{"compound": "Si0.55P0.37Mg0.08Ox glass", "method": "ML-r2SCAN+rVV10", "remark": "a learned potential made the glass", "formation energy E_f [eV atom⁻¹]": -2.71}